{"compound": "Bi2MgHfO6", "space_group": "P21/c", "method": "ML-r2SCAN meta-GGA", "remark": "without LO-TO splitting", "top optical phonon [cm⁻¹]": 655}
{"compound": "Sr2NiWO6", "space_group": "#146", "method": "ML-r2SCAN+U+rVV10", "remark": "without LO-TO splitting", "top optical phonon [cm⁻¹]": 851}
{"compound": "NaLi2ScP2O8", "space_group": "#2", "method": "ML-r2SCAN meta-GGA", "remark": "without LO-TO splitting", "top optical phonon [cm⁻¹]": 1149}
{"compound": "Fr2SrBiOs2F18", "space_group": "C2", "method": "ML-r2SCAN meta-GGA", "remark": "without LO-TO splitting", "top optical phonon [cm⁻¹]": 672}
{"compound": "C15H13AgN8O3", "space_group": "#2", "method": "ML-HSE06 hybrid DFT", "remark": "without LO-TO splitting", "top optical phonon [cm⁻¹]": 3265}
{"compound": "Na2MgSnSe4", "space_group": "#111", "method": "ML-r2SCAN meta-GGA", "remark": "without LO-TO splitting", "top optical phonon [cm⁻¹]": 293}
{"compound": "CaNbF6", "space_group": "C2/m", "method": "ML-r2SCAN meta-GGA", "remark": "without LO-TO splitting", "top optical phonon [cm⁻¹]": 631}
{"compound": "Ba2InSbSe5", "space_group": "#36", "method": "ML-r2SCAN+rVV10", "remark": "without LO-TO splitting", "top optical phonon [cm⁻¹]": 241}